ML estimates for real and hypothetical materials:

Si2PoS3 (11-20) surface in R3m, #160; ML-r2SCAN+rVV10; workfunction: 5.00 eV
HfNi3 in Pm-3m, (111) surface; ML-r2SCAN meta-GGA; workfunction: 4.71 eV